Surrogate-model predictions

When an orthorhombic TaB(010)/orthorhombic Nb2B3(010) stack is calculated with estimated r2SCAN+rVV10, the separation work is 7.5 J m⁻².
When a cubic NbO(100)/cubic Fe3Al(111) stack is calculated with estimated r2SCAN+rVV10, the separation work is 3.8 J m⁻².
We ran estimated r2SCAN+rVV10 on a cubic HfRu(100)/cubic YNi2(100) stack and found that its separation work is 3.9 J m⁻².
We ran estimated r2SCAN+rVV10 on I4/mmm Ba4As2O(001) on Pm-3m KMgF3(110) and found that its separation work is 0.3 J m⁻².
When a hexagonal Zr5Al3C(10-10)/cubic NbIr3(100) stack is calculated with estimated r2SCAN+rVV10, the separation work is 5.7 J m⁻².
We ran estimated r2SCAN+rVV10 on a tetragonal HfH2(101)/orthorhombic V6Si5(010) stack and found that its separation work is 3.2 J m⁻².
We ran estimated r2SCAN+rVV10 on Bi(0001) on Ta3N5(011) (remark: this method failed its lab check) and found that its ideal work of separation (W_sep) is 0.6 J m⁻².
We ran estimated r2SCAN+rVV10 on a rhombohedral NaErS2(0001)/tetragonal AgLaOS(001) stack and found that its separation work is 1.2 J m⁻².
We ran estimated r2SCAN+rVV10 on Ca(111) on YF3(010) (β-YF3 structure) (remark: this method failed a lab check: a work of adhesion's change between two substrates) and found that its ideal work of separation (W_sep) is 0.6 J m⁻².
We ran estimated r2SCAN+rVV10 on a cubic ZrMo2(110)/orthorhombic ZnGeN2(010) stack (remark: this method failed a lab check: work of separation) and found that its separation work is 3.4 J m⁻².
We ran estimated r2SCAN+rVV10 on an orthorhombic YGe(010)/hexagonal BeO(10-10) stack (remark: this method failed a lab check: work of separation) and found that its separation work is 1.6 J m⁻².
When a tetragonal MoSi2(001)/monoclinic HfSe3(001) stack is calculated with estimated r2SCAN+rVV10 (remark: this method failed a lab check: work of separation), the separation work is 0.9 J m⁻².
When a cubic LaS(100)/cubic BeTe(100) stack is calculated with estimated r2SCAN+rVV10 (remark: this method failed a lab check: work of separation), the separation work is 1.3 J m⁻².
We ran estimated r2SCAN+rVV10 on a cubic FeRh(100)/cubic HfO2(111) stack (remark: this method failed a lab check: work of separation) and found that its separation work is 1.8 J m⁻².
When a hexagonal Ti2InN(0001)/rhombohedral La4Ti3O12(0001) stack is calculated with estimated r2SCAN+rVV10 (remark: this method failed a lab check: work of separation), the separation work is 1.9 J m⁻².
When a cubic CsBr(110)/tetragonal Ba2ZnN2(001) stack is calculated with estimated r2SCAN+rVV10, the separation work is 0.4 J m⁻².
When I4/mcm Hf2Ge(211) on Fm-3m ThP(100) is calculated with estimated r2SCAN+rVV10, the separation work is 2 J m⁻².
When a hexagonal Ta2AlC(0001)/hexagonal Ti(10-11) stack is calculated with estimated r2SCAN+rVV10, the separation work is 5.3 J m⁻².
We ran estimated r2SCAN+rVV10 on a cubic HfIr3(100)/cubic TmAu(110) stack and found that its separation work is 4.2 J m⁻².
We ran estimated r2SCAN+rVV10 on a trigonal HfSe2(0001)/rhombohedral Ge4As2Te7(0001) stack and found that its separation work is 0.3 J m⁻².
When P63/mmc Zr3Al3C5(0001) on Fm-3m HfN(100) is calculated with estimated r2SCAN+rVV10, the separation work is 1.9 J m⁻².
When an orthorhombic CrB(111)/cubic Ir2P(100) stack is calculated with estimated r2SCAN+rVV10, the separation work is 5.5 J m⁻².
When a cubic Ni3Ge(111)/orthorhombic Ca2Si(100) stack is calculated with estimated r2SCAN+rVV10 (remark: this method failed a lab check: work of separation), the separation work is 1.5 J m⁻².
When a hexagonal TaS2(0001)/hexagonal VB2(10-12) stack is calculated with estimated r2SCAN+rVV10, the separation work is 1.8 J m⁻².